Estimated by a model fitted to DFT

α-Al2O3, Be_Al-Fe_Al complex; ML-predicted HSE06; stabilization energy of the pair in Be_Al(+1) + Fe_Al(+2) → Be_Al–Fe_Al(+3): -0.28 eV